# Approximate values from a learned model for possibly hypothetical materials (not first-principles results)

formula  symmetry  system  theory  remark  trap level Et − Ev (0/1−) [eV]
AlN  P63mc  Mn on Al's site  ML-PBE0  further charges may be stable  2.4
Zn3CuSbS5  P21/c, no. 14  Cu_Zn center  ML-DD-RSH-CAM  further charges may be stable  0.9
orthorhombic Cu8SiS6  -  H_i center  ML-r2SCAN  further charges may be stable  1.0
Rb2Se2  P-62m, no. 189  P_Se center  ML-HSE06  further charges may be stable  1.6